Surrogate-model predictions

Task: estimate the ML-r2SCAN result for the interstitial Te atom carrying total charge -2 in HfO2 (P21/c) (monoclinic).
Answer: migration enthalpy 1.92 eV